## As2Co2Sn [Cmmm]
ML-r2SCAN results
elastic modulus c33: 177 GPa